Estimated by a model fitted to DFT

Cmcm Hf3AlN(001) on Im-3m Fe(110) / estimated r2SCAN+rVV10 / work of interfacial separation 3.85 J m-2
InTe(100)/RbF(100) junction / estimated r2SCAN+rVV10 (remark: this method failed a lab check: work of separation) / work of interfacial separation 0.3 J m-2
Pm-3m PrHg(111) on P63/mmc Na3Sb(10-10) / estimated r2SCAN+rVV10 (remark: this method failed a lab check: work of separation) / work of interfacial separation 0.95 J m-2
Zr$_{5}$Ge$_{3}$(0001)/MnPt(110) junction / estimated r2SCAN+rVV10 / work of interfacial separation 3.51 J m-2
P21/c Ba2TiO4(10-1) on Fd-3m Bi2Sn2O7(110) / estimated r2SCAN+rVV10 / work of interfacial separation 1 J m-2
NiMnSb(110)/Bi$_{3}$Se$_{4}$(0001) junction / estimated r2SCAN+rVV10 / work of interfacial separation 1.19 J m-2
Ru$_{5}$Si$_{3}$(010)/TmIn$_{3}$(100) junction / estimated r2SCAN+rVV10 / work of interfacial separation 3.07 J m-2
V$_{3}$S(110)/NaI(100) junction / estimated r2SCAN+rVV10 (remark: this method failed a lab check: work of separation) / work of interfacial separation 0.52 J m-2